Approximate values from a learned model for possibly hypothetical materials.

glassy 34Nb2O5·33Ta2O5·33Bi2O3
functional: ML-r²SCAN
remark: a learned potential made the glass
static dielectric constant: 25